Q: What does ML-r2SCAN + SOC give for C18F28Cl4N4Te10S2Hg (space group P-1)?
A: The coefficient α of the linear-in-k spin splitting in the conduction band is 0.0000 eV Å.